Estimated by a model fitted to DFT

monoclinic HfO2, Si_O-Sr_Hf complex by ML-predicted HSE06 -> pair binding energy at total charge -1 1.37 eV